Within ML-r2SCAN meta-GGA, BaRaCr8O14 (space group P2_1) (remark: without LO-TO splitting) is found to have a top optical phonon of 712 cm-1. Sr2P2O7 (space group P21) was studied in ML-r2SCAN meta-GGA (remark: without LO-TO splitting), where its top optical phonon equals 1175 cm-1. Gd6UO12 (space group R-3) was studied in ML-r2SCANh (remark: without LO-TO splitting), where its top optical phonon equals 712 cm-1. Within ML-r2SCAN+rVV10, AgLiHgSnTe4 (space group I-4) (remark: without LO-TO splitting) is found to have a top optical phonon of 299 cm-1. BaBeO2 (space group R-3m) was studied in ML-r2SCANh (remark: without LO-TO splitting), where its top optical phonon equals 1085 cm-1. InSbS4 (space group Imma) was studied in ML-r2SCAN meta-GGA (remark: without LO-TO splitting), where its top optical phonon equals 351 cm-1. B5H11C5ClO2 (space group P-1) was studied in ML-r2SCAN meta-GGA (remark: without LO-TO splitting), where its top optical phonon equals 3318 cm-1. CaSi2Ag4HgS8 (space group Pnnm) was studied in ML-r2SCAN meta-GGA (remark: without LO-TO splitting), where its top optical phonon equals 556 cm-1. Within ML-HSE06 hybrid DFT, Mg2PdO4 (space group Pnma) (remark: without LO-TO splitting) is found to have a top optical phonon of 692 cm-1. OsAs2P2 (space group P2_1/c) was studied in ML-r2SCAN meta-GGA (remark: without LO-TO splitting), where its top optical phonon equals 458 cm-1. Within ML-r2SCAN meta-GGA, Hf2Te (space group C2/m) (remark: without LO-TO splitting) is found to have a top optical phonon of 180 cm-1. Mg2GeS4 (space group Imma) was studied in ML-r2SCAN+rVV10 (remark: without LO-TO splitting), where its top optical phonon equals 389 cm-1. Within ML-r2SCAN meta-GGA, YPd2Ge2 (space group I4/mmm) (remark: without LO-TO splitting) is found to have a top optical phonon of 259 cm-1. C9H15F3O3 (space group P6_3) was studied in ML-r2SCAN+rVV10 (remark: without LO-TO splitting), where its top optical phonon equals 3033 cm-1. CuIn8O8 (space group Fm-3m) was studied in ML-r2SCAN meta-GGA (remark: without LO-TO splitting), where its top optical phonon equals 565 cm-1. lanthanum hafnium oxynitride (space group I2_12_12_1) was studied in ML-r2SCAN meta-GGA (remark: without LO-TO splitting), where its top optical phonon equals 792 cm-1. La3IO8 (space group Cmcm) was studied in ML-r2SCAN meta-GGA (remark: without LO-TO splitting), where its top optical phonon equals 751 cm-1. Within ML-r2SCANh, Mn2Si2Sb3P (space group C2) (remark: without LO-TO splitting) is found to have a top optical phonon of 434 cm-1. Within ML-r2SCAN+U, TaBiIr2O6 (space group R3) (remark: without LO-TO splitting) is found to have a top optical phonon of 735 cm-1. Within ML-r2SCAN+rVV10, K2PaTe3 (space group P-1) (remark: without LO-TO splitting) is found to have a top optical phonon of 161 cm-1. Y3GeBTe2O14 (space group Pm) was studied in ML-r2SCAN meta-GGA (remark: without LO-TO splitting), where its top optical phonon equals 1094 cm-1. Within ML-r2SCAN+U, NaAc3Mn2O9 (space group P-3m1) (remark: without LO-TO splitting) is found to have a top optical phonon of 731 cm-1. Within ML-r2SCAN meta-GGA, TlNa2CuO2 (space group I4mm) (remark: without LO-TO splitting) is found to have a top optical phonon of 593 cm-1. Ni4TiGeO8 (space group C2) was studied in ML-r2SCAN+U (remark: without LO-TO splitting), where its top optical phonon equals 717 cm-1. Within ML-r2SCAN+U, ZnTi2MoO8 (space group P2/c) (remark: without LO-TO splitting) is found to have a top optical phonon of 868 cm-1. Within ML-r2SCAN+U+rVV10, Mn(SeO4)2 (space group C2/m) (remark: without LO-TO splitting) is found to have a top optical phonon of 1017 cm-1. Mg2BeHg12Te15 (space group R3) was studied in ML-r2SCAN+rVV10 (remark: without LO-TO splitting), where its top optical phonon equals 398 cm-1. PdCu2Be6 (space group I41/amd) was studied in ML-r2SCAN meta-GGA (remark: without LO-TO splitting), where its top optical phonon equals 671 cm-1. Sr3Se4S3Cl2 (space group C2/c) was studied in ML-r2SCAN+rVV10 (remark: without LO-TO splitting), where its top optical phonon equals 421 cm-1. Cu3SiTe (space group P213) was studied in ML-r2SCAN+rVV10 (remark: without LO-TO splitting), where its top optical phonon equals 362 cm-1. Within ML-r2SCANh, LuBi2O4Cl (space group P4/mmm) (remark: without LO-TO splitting) is found to have a top optical phonon of 561 cm-1. Ca3VTe6 (space group R-3) was studied in ML-r2SCAN meta-GGA (remark: without LO-TO splitting), where its top optical phonon equals 219 cm-1.